crystal  symmetry  method  result
monoclinic VGa2Mo2S7  C2  ML-HSE06  electronic permittivity 9.0
Pb3Mn3(TeO6)(PO4)2  P321  ML-r2SCAN+U and HSE06  electronic permittivity 3.49
cubic MgS2  Pa-3  ML-r2SCAN  electronic permittivity by r2SCAN 5.05
tetragonal YCuMg30O32  P4/mmm  ML-HSE06, on the structure from r2SCAN+U  electronic permittivity 3.02
trigonal SrRhTeF6  P-31c  ML-r2SCAN and HSE06  electronic permittivity 2.79
Na3Ca2SbS6  C2/m  ML-HSE06  electronic permittivity 4.82
rhombohedral MgMn2SnO6  R3  ML-HSE06  electronic permittivity 5.92
orthorhombic Cs2MnS2  Ibam  ML-r2SCAN  electronic permittivity by r2SCAN 3.83